Machine-learning estimates for real and hypothetical materials (not first-principles results).

With ML-r2SCAN meta-GGA, we obtain for La2Rh4Mg3Al in P-4m2 a plasma frequency ω_p of 3.4 eV. With ML-r2SCAN meta-GGA, we obtain for orthorhombic In4Rh2Y5 in Pbam a plasma frequency ω_p of 3.0 eV. Calculations on monoclinic Ga3Zn14Al3Mg in C2/m with ML-r2SCAN meta-GGA yield a plasma frequency ω_p of 6.4 eV. With ML-r2SCAN meta-GGA, we obtain for trigonal Pd2MgScAs2 in P-3m1 a plasma frequency ω_p of 4.2 eV. With ML-r2SCAN+rVV10, we obtain for triclinic PtLa6As2S3 in P-1 a plasma frequency ω_p of 2.0 eV. Calculations on tetragonal Mo2VTi in P4/mmm with ML-r2SCAN meta-GGA yield a plasma frequency ω_p of 7.4 eV. Calculations on orthorhombic Y24P9S3N8O4 in Pnma with ML-r2SCAN meta-GGA yield a plasma frequency ω_p of 2.1 eV. Calculations on monoclinic CrCuSe4 in P2/m with ML-r2SCAN+rVV10 yield a plasma frequency ω_p of 2.0 eV. Calculations on Al6Cu20Ni3Pd13 in P-3m1 with ML-r2SCAN meta-GGA yield a plasma frequency ω_p of 4.8 eV. Calculations on orthorhombic SnMn2ZrC in Cmcm with ML-r2SCAN meta-GGA yield a plasma frequency ω_p of 2.3 eV. Calculations on hexagonal Bi3In3Y10 in P-62m with ML-r2SCAN meta-GGA yield a plasma frequency ω_p of 1.5 eV. Calculations on tetragonal SnCuNb2 in P4/mmm with ML-r2SCAN meta-GGA yield a plasma frequency ω_p of 4.9 eV.